Neural-network predictions for real and hypothetical materials.

Calculations on tetragonal As4HgMgSn2 [I-4, No. 82] with ML-r²SCAN yield a predicted slope of the minimum direct gap vs. ln(V/V0) of -4.69 eV.
Calculations on YSi6Ni2Pd12 [C2] with ML-r²SCAN yield an ε″(633 nm) of 19.9.